Estimates from a network trained on simulations for real and hypothetical materials (not calculations):

Q: What does ML-r2SCAN give for Ba1 In2 Zn2 (P4/nmm)?
A: The lowest plasmon excitation energy is 10.5 eV.

Q: What does ML-r²SCAN+rVV10 give for As5 Bi1 Ge2 Sr6 (P2_1/c)?
A: The elastic constant C13 is 24 GPa.

Q: What does ML-r2SCAN give for Mn4Co3Pt (Pmmm)?
A: The net magnetic moment μ is 2.184 μB/atom.

Task: estimate the ML-r²SCAN+U result for Ce2FeGe5PtO15 (P21/c).
Answer: ΔE_f with SOC -2.14 eV per atom